Estimated by a model fitted to DFT

Within ML-predicted HSE06, a calcium dopant on a molybdenum site next to a gallium dopant on a sulfur site in 2H-MoS2 (space group No. 194) is found to have a pairing energy (positive means attraction) for neutral defects of 1.37 eV.
An yttrium dopant on a beryllium site next to a missing oxygen atom in wurtzite BeO was studied in estimated HSE06 (remark: shallow levels aren't counted), where its transition level ε(-/2-) measured down from the CBM equals 1.39 eV.